NiCrBO6 (space group P42nm) was studied in ML-r²SCAN+U, where its ρλ product along the best axis equals 137 ×10⁻¹⁶ Ω m². Rh<sub>5</sub>Ag (space group No. 150) was studied in ML-r2SCAN meta-GGA, where its ρλ product along the best axis equals 6.0 ×10⁻¹⁶ Ω m². Within ML-r2SCAN meta-GGA, Y<sub>2</sub>NiPtC (space group No. 123) is found to have a ρλ product along the best axis of 10 ×10⁻¹⁶ Ω m². SrZn<sub>5</sub>Rh<sub>2</sub> (space group No. 71) was studied in ML-r2SCAN meta-GGA, where its ρλ product along the best axis equals 13 ×10⁻¹⁶ Ω m². Al<sub>6</sub>ZnGeAu<sub>12</sub>S<sub>2</sub>O<sub>2</sub> (space group No. 174) was studied in ML-r2SCAN meta-GGA, where its ρλ product along the best axis equals 15 ×10⁻¹⁶ Ω m². Within ML-r2SCAN meta-GGA, Li<sub>8</sub>GeTe<sub>4</sub>P<sub>3</sub> (space group No. 166) is found to have a ρλ product along the best axis of 21 ×10⁻¹⁶ Ω m². Within ML-r2SCAN meta-GGA, LaLi<sub>4</sub>Cu<sub>2</sub> (space group No. 65) is found to have a ρλ product along the best axis of 11 ×10⁻¹⁶ Ω m². Within ML-r2SCAN meta-GGA, Pd<sub>12</sub>Cu<sub>3</sub>Ag (space group No. 115) is found to have a ρλ product along the best axis of 8 ×10⁻¹⁶ Ω m².